{"formula": "In0.4375Ga0.5625P/In0.125Ga0.875As on GaSb(001)", "xc": "ML-HSE06+SOC", "remark": "this method failed a lab check", "valence band offset E_v(In0.4375Ga0.5625P) − E_v(In0.125Ga0.875As) [eV]": -0.3}
{"formula": "ZrTiCN", "sg": "P4/nmm, tetragonal", "xc": "ML-DFT-r2SCAN", "shear modulus [GPa]": 193}